Ag4 Al11 Ba2 Ge1 Pd7 (No. 1) | ML-r²SCAN | G-modulus: 37 GPa
Hf6 N3 Zn1 (No. 11) | ML-HSE | estimated band gap: 0.0 eV
Mg1 O3 Si1 (No. 148), Sc_Mg | ML-r2SCAN with HSE06 band edges (remark: further charges may be stable) | charge-state transition level (0/-) referenced to the VBM: 7.5 eV
Sn6Ge4Te5Se5 (Imm2) | ML-r2SCAN+rVV10 | hole effective mass mh*: 0.13 m_e
Ta₃Si in contact with a-Al₂O₃ | ML-r²SCAN (remark: a learned potential made the glass; this method failed a lab check) | EWF: 3.9 eV
Pd1 Pt8 Y3 (No. 156) | ML-r²SCAN | ωp: 3.2 eV
Ag1 Te2 (No. 205), Va_Te⁰, Te-rich | ML-r2SCAN+rVV10 | defect formation enthalpy ΔHf: 0.6 eV
La2 Mn2 N5(101) surface (No. 139) | ML-r²SCAN | surface energy γ: 1.1 J m-2